Approximate values: calculated results with some random noise added.

The approximate DFT-HSE06 pairing energy for neutral pair from neutral constituents (isolated defects minus complex) for the As–F complex (As_Si–F_i) in Si is 1.0 eV.
At the approximate DFT-HSE06 level, the migration barrier along [0 1 0] for interstitial H diffusion in Al2O3 (No. 12, θ-phase, charge state -1) is 1.5 eV.
For Hg0.1875Mg0.8125S/Cd0.125Mg0.875S on a (001) GaAs substrate, approximate HSE06+SOC gives the barrier height for holes going from Hg0.1875Mg0.8125S to Cd0.125Mg0.875S as 0.22 eV.
Note that the approximate DFT-r2SCAN ΔE_seg per defect for Cu Σ5(310) GB + C_i (site 1) + O_Cu (loose site) is -0.6 eV.
The approximate DFT-HSE06 result for the interfacial segregation energy relative to bulk GaAs of In_Al or In_Ga at the Al0.5Ga0.5As/GaAs(001) interface (1.56×10¹⁴ atoms/cm²) is about -0.02 eV.
The pairing energy for neutral pair from neutral constituents (isolated defects minus complex) obtained with approximate DFT-HSE06 for Al on Si's site next to Mg on Si's site in beta-Si3N4 (P63/m) is about 0.26 eV.
Result for Sc_Ga or Sc_In at the In0.5Ga0.5P/GaAs(001) interface (1.56×10¹⁴ atoms/cm²), approximate DFT-HSE06 level, interfacial segregation energy relative to bulk In0.5Ga0.5P: 0.11 eV.
Q: What is the approximate r²SCAN+rVV10 with HSE06 band edges barrier height for holes going from SiS2 to ZnSiAs2 for Ibam SiS2(010) on I-42d ZnSiAs2(100)? A: about -1.87 eV.
